Estimated by a model fitted to DFT

estimated HSE gives the complex formed by yttrium replacing gallium and yttrium replacing gallium in hexagonal GaN a binding energy (positive if they attract) (Y_Ga(0) + Y_Ga(0) → Y_Ga–Y_Ga(0)) of -0.11 eV.

ML-HSE gives As on N's site next to Ga on Al's site in wurtzite AlN (P63mc) a binding energy (positive if they attract) (As_N(0) + Ga_Al(0) → As_N–Ga_Al(0)) of 0.14 eV.